Estimated by a model fitted to DFT

## 4H-SiC, single O interstitial paired with Sc at a site normally held by C at nearest-neighbour distance
ML-predicted HSE06 results
remark: shallow levels aren't counted
ε(+1/0) referenced to the valence band edge: 1.53 eV